Values estimated by a neural network for real and hypothetical materials

Calculations on amorphous Mg0.9Ta0.1O0.7N0.3 on GaN with ML-r2SCAN with hybrid band edges (remark: a learned potential made the glass; this method failed a lab check) yield a ΔE_c (insulator minus the semiconductor) of 0.5 eV. Calculations on an amorphous Ga₀.₇La₀.₃O₁.₅/4H-SiC gate stack with ML-r2SCAN with hybrid band edges (remark: a learned potential made the glass; this method failed a lab check) yield a ΔE_c (insulator minus the semiconductor) of -0.3 eV. Calculations on an amorphous B₀.₆Nb₀.₄O₁.₉/single-layer tungsten diselenide gate stack with ML-r2SCAN with hybrid band edges (remark: a learned potential made the glass; this method failed a lab check) yield a ΔE_c (insulator minus the semiconductor) of 0.0 eV. Calculations on an amorphous samarium tantalate/germanium gate stack with ML-r2SCAN with hybrid band edges (remark: a learned potential made the glass; this method failed a lab check; 4f levels left out) yield a ΔE_c (insulator minus the semiconductor) of 2.3 eV. With ML-r2SCAN with hybrid band edges, we obtain for an amorphous Hf₀.₆La₀.₄O₁.₈/single-layer tungsten diselenide gate stack (remark: a learned potential made the glass; this method failed a lab check) a ΔE_c (insulator minus the semiconductor) of 2.5 eV. Calculations on amorphous Zn0.6In0.4O0.87P0.22 on Ge with ML-r2SCAN with hybrid band edges (remark: a learned potential made the glass; this method failed a lab check) yield a ΔE_c (insulator minus the semiconductor) of 0.0 eV. Calculations on amorphous Ga0.7B0.3O1.5 on GaN with ML-r2SCAN with hybrid band edges (remark: a learned potential made the glass; this method failed a lab check) yield a ΔE_c (insulator minus the semiconductor) of 1.3 eV. With ML-r2SCAN with hybrid band edges, we obtain for amorphous Ti0.6Ga0.4O1.8 on 4H-SiC (remark: a learned potential made the glass; this method failed a lab check) a ΔE_c (insulator minus the semiconductor) of -0.1 eV.